Machine-learning estimates, not calculations

Calculations on K substituting Ga and migrating via a Ga vacancy in the -5 charge state in wurtzite GaN with ML-r2SCAN yield a migration enthalpy of 2.39 eV.
With ML-estimated r2SCAN, we obtain for interstitial Ge atoms in charge state 0 in ZrO2 (tetragonal) a migration energy of 1.27 eV.
Calculations on the interstitial Mn atom in charge state +3 in SiC (3C) with ML-predicted r2SCAN yield a migration enthalpy of 3.23 eV.
Calculations on B_int with charge +1 in GeO2 (α-quartz) with surrogate r2SCAN yield a kinetic barrier to long-range diffusion of 1.62 eV.
Calculations on vacancy-mediated C_O (V_O partner) in charge state -2 in Ga2O3 (β-phase) with ML-estimated r2SCAN yield a rate-limiting migration barrier of 3.57 eV.
With estimated r2SCAN, we obtain for chromium migration by the interstitial mechanism in Al2O3 (space group C2/m) (θ-phase, charge +2) a rate-limiting migration barrier of 0.77 eV.
Calculations on Al-site Mo with an adjacent Al vacancy [-3] in AlN (wurtzite) with ML-HSE06 yield a migration barrier of 2.86 eV.
With ML-r2SCAN, we obtain for H_int carrying total charge +1 in zinc-blende ZnTe an energy barrier for diffusion (excluding formation) of 0.48 eV.
With estimated HSE06, we obtain for the Ca_B-V_B pair with charge -2 in zinc-blende BAs a hopping barrier for long-range diffusion of 3.81 eV.
Calculations on interstitially diffusing Zr [+4] in wurtzite BeO with surrogate r2SCAN yield a long-range migration barrier of 2.63 eV.
With ML-estimated HSE06, we obtain for Ge migration by the interstitial mechanism in BN (space group F-43m) (zinc-blende, charge +2) an activation energy for migration of 2.81 eV.
Calculations on Zr atom at an interstitial site carrying total charge +2 in hexagonal La2O3 with estimated HSE06 yield a long-range migration barrier of 1.59 eV.
With ML-predicted HSE06, we obtain for Ti migration by the interstitial mechanism in YOF (space group R-3m) (rhombohedral, charge +2) a migration barrier of 2 eV.
With ML-predicted HSE06, we obtain for As_O–V_O pair in charge state +1 in SiO2 (α-quartz) a migration barrier of 4.01 eV.
With estimated HSE06, we obtain for P on interstitial sites [+1] in HfZrO4 (ordered ferroelectric) a migration energy of 1.11 eV.
Calculations on Cu_i(+2) in wurtzite ZnO with ML-estimated r2SCAN yield a migration enthalpy of 0.53 eV.
With estimated r2SCAN, we obtain for mobile interstitial Fe in charge state 0 in bixbyite In2O3 a migration barrier of 0.77 eV.
Calculations on interstitially diffusing H in the -1 charge state in LaAlO3 (rhombohedral) with ML-predicted r2SCAN yield a rate-limiting migration barrier of 0.93 eV.
With estimated r2SCAN, we obtain for Pt_int(+1) in LiTaO3 (space group R3c) (rhombohedral) a migration barrier of 1.57 eV.
Calculations on Li_Y + V_Y complex with charge -5 in bixbyite Y2O3 with ML-predicted r2SCAN yield a migration barrier of 1.85 eV.
With ML-r2SCAN, we obtain for Ta_Si with a neighbouring V_Si in CoSi2 (fluorite-type) a long-range migration barrier of 2.11 eV.